Pt₂Si(011) slab (Pnma)
functional: ML-DFT-LDA
work function φ: 5.35 eV